Every entry in this file is a machine-learned estimate of what the listed functional would return, not a calculated or measured result. Some random noise has been added.

In the case of the 1NN complex of a single Ta atom replacing Te with an extra Fe atom on the monolayer in monolayer MoTe2, the binding energy (neutral pair relative to its separate neutral parts, positive if bound) from ML-estimated HSE06 is about 1.3 eV.
The ML-estimated HSE06 prediction for the binding energy (separated minus paired, all defects neutral) of Be substituting for Al and a single Si atom replacing O side by side in α-Al2O3 is 3.1 eV.
This section concerns P on the N sublattice and one Ru atom in an interstitial position on neighbouring sites in GaN, whose pairing energy (isolated neutral defects minus neutral pair, positive if bound) in ML-estimated HSE06 is about 1.5 eV.
When As on the O sublattice with Mo at a site normally held by Ga as its nearest neighbour in Ga2O3 is treated with ML-estimated HSE06, the neutral-pair binding energy is -0.3 eV.
The ML-estimated HSE06 pair stabilization energy (energy saved by combining two neutral defects into a neutral complex) for a pair of adjacent defects in hafnon, HfSiO4 comprising substitutional Sr on the Hf site and an interstitial H atom is 6.3 eV.
Turning to the S-on-O substitution and Se at a site normally held by O side by side in BeO (P63mc) (remark: all defects neutral), the ML-estimated HSE06 defect-pair binding energy amounts to -0.3 eV.
ML-estimated HSE06 predicts the pair stabilization energy (energy saved by combining two neutral defects into a neutral complex) for the V_S defect and one Al atom in place of a host W atom in adjacent positions in the monolayer WS2 lattice to be 1.14 eV.
Note that the ML-estimated HSE06 neutral-pair binding energy (positive when the pair is more stable than its separate neutral parts) for the first-neighbour pair formed by one Zn atom in an interstitial position and the Si-on-W substitution in WS2 (P63/mmc) is 1.69 eV.
Using ML-estimated HSE06, we find that the pairwise binding energy for a single S interstitial and Cd substituting for Al in adjacent positions in the α-Al2O3 lattice (remark: all defects neutral) is 2.0 eV.
ML-estimated HSE06 puts the pair binding energy (neutral charge states, negative if unbound) for a defect pair in tetragonal SrTiO3 with the V_Ti defect next to Na on the Ti sublattice at about -0.83 eV.
